Calculated results with some random noise added

According to approximate HSE06 hybrid DFT, a defect pair of yttrium on the hafnium site and gallium on the hafnium site in HZO (Pc) (compositionally ordered alloy) (remark: some electrons of Ga_Hf–Y_Hf(-4) may be the host's own; the host may rearrange around Ga_Hf–Y_Hf(-4); some electrons of Ga_Hf(-3) may be the host's own; the host may rearrange around Ga_Hf(-3)) has a binding energy (positive if they attract) (Fermi level at the conduction band's bottom) of -0.5 eV.
According to approximate HSE06 hybrid DFT, a defect pair of a hydrogen interstitial defect and a substitutional gold impurity in diamond cubic silicon has a binding energy (positive if they attract) (Fermi level at the valence band's top) of 0.5 eV.